Estimated by a model fitted to DFT

Q: What does estimated r²SCAN+rVV10 give for ZrC(100) on top of Ba2BiSbO6(11-20) (remark: this method failed a lab check: work of separation)?
A: The interface separation energy is 1.7 J m⁻².

Task: estimate the estimated r²SCAN+rVV10 result for ErMg(110) on top of Th3Sb4(110) (remark: this method failed a lab check: work of separation).
Answer: interface separation energy 1.7 J m⁻²

Q: What does estimated r²SCAN+rVV10 give for I4/mmm TiAl3(001) on I4/mcm Ta2B(101)?
A: The interface separation energy is 4.2 J m⁻².

Task: estimate the estimated r²SCAN+rVV10 result for PaAs(100) on top of Ni3Si(111).
Answer: interface separation energy 3 J m⁻²

Task: estimate the estimated r²SCAN+rVV10 result for Mg(10-10) on top of ZrSiO4(110) (remark: this method failed a lab check: work of separation).
Answer: interface separation energy 0.8 J m⁻²

Task: estimate the estimated r²SCAN+rVV10 result for Fm-3m ScB12(111) on P21 Te2O5(001) (remark: this method failed a lab check: work of separation).
Answer: interface separation energy 3.2 J m⁻²

Q: What does estimated r²SCAN+rVV10 give for Pnnm OsSb2(010) on R-3m BaSiF6(11-20)?
A: The interface separation energy is 0.3 J m⁻².

Task: estimate the estimated r²SCAN+rVV10 result for IrGe4(10-11) on top of Cr2AlC(0001).
Answer: interface separation energy 3.8 J m⁻²